Approximate values: calculated results with some random noise added.

Approximate r2SCAN (VASP, relaxed, force limit: 0.01, k points: 4) | P_Si at the a-Ti₀.₆₂(Si,Ge)0.38/Si₀.₅Ge₀.₅ contact (sample 3, plane 5, site 1, neighbours: 1 Ge, 3 Si) | shift of the electron barrier | about -0.6 eV
Evaluating the work of separation for the Ti-terminated Ti₃SiC₂ (0001)–TiN (001) interface with approximate r2SCAN+rVV10 gives about 2.68 J/m².
In the approximate DFT-r2SCAN description of the nitrogen–hafnium complex (N_{O}–Hf_{Al}) in rhombohedral AlLaO₃ (R3̄c) (remark: Hf_Al–N_O(+4) has rearranged away from the named sites; Hf_Al–N_O(+4) may not be converged), the transition level above valence band (+4/+2) is -0.1 eV.
For a native gallium interstitial (Gaᵢ) in GaN, we find the approximate DFT-HSE06 transition level above valence band (+2/+1) to be 1.51 eV.
For the unrelaxed work of separation for the Au (110)/monolayer h-BN contact, the approximate r2SCAN+rVV10 value is about 0.68 J/m².
The entry for Ga substituting for Ge or Si at the Si/Si₀.₇₅Ge₀.₂₅(001) interface (1.66 x 10^14 cm^-2) (remark: the alloy is an ordered stand-in) records the approximate DFT-r2SCAN segregation energy (from the interior of Si0.75Ge0.25) as about 0.1 eV.
Going by approximate r2SCAN+rVV10, the work of separation for Cmcm TiSi₂ (001)/Cmcm TlI (111) (remark: this method failed a lab check: work of separation) should be 0.6 J/m².
